# Approximate values from a learned model for known or invented materials

At the ML-r2SCAN+rVV10 level, NbBO4(110) [I41/amd] covered by tungsten diselenide (0001) [P63/mmc] (remark: this method failed a lab check) shows an interfacial work of separation of 0.3 J m⁻².
At the ML-HSE06 on a learned potential's paths level, S vacancy diffusion in digallium trisulfide [Pnma, #62] (ion charge: -2, path: the easiest) shows a diffusion barrier of 1.1 eV.
At the ML-r²SCAN level, the gold tin antimonide Au4SnSb3 [Imm2, #44] shows a free-carrier plasma frequency of 6.4 eV.
According to ML-HSE, a (311)-oriented surface of potassium tetrathioantimonate [P2/c, #13] (from the bulk band edges) has an ionization potential (IP) of 5.2 eV.
At the ML-r2SCAN with HSE06 band edges level, a Cl substitutional on S (Cl_S) in magnesium molybdenum sulfide MgMo3S4 [P-1, #2] (Δμ at the growth limit of lowest defect ΔHf) (remark: further charges may be stable) shows a formation energy (EF = Eg/2) of 1.1 eV.
At the ML-r2SCAN+rVV10 level, ruthenium(0001) [P63/mmc] covered by RbSmSe2(10-14) [R-3m] (remark: this method failed a lab check) shows an interfacial work of separation of 1.6 J m⁻².
According to ML-r²SCAN, Ta0.65Zr0.35O2.33 glass (remark: a learned potential made the glass) has a static k value of 20.
According to ML-r²SCAN, the sodium lanthanum aluminum boride NaLaAl15B [Pmmn, #59] has a free-carrier plasma frequency of 4.5 eV.